Estimated by a model fitted to DFT

When hexagonal holmium(0001) on tetragonal Mn2Au(001) is calculated with surrogate r2SCAN+rVV10, the work of separation is 3.21 J/m^2.
We ran surrogate r2SCAN+rVV10 on orthorhombic niobium monoboride (001) on zircon-type hafnium silicate (101) (remark: this method failed a lab check: work of separation) and found that its work of separation is 1.95 J/m^2.